ML-r2SCAN+rVV10 predicts that a molybdenum(110)/bismuth oxide (010) stack (remark: this method failed a lab check) has a separation work of 1.88 J/m².
ML-r²SCAN gives hafnium oxide with a Hf₃Co overlayer (remark: a learned potential made the glass; this method failed a lab check) an effective work function (EWF) of 3.48 eV.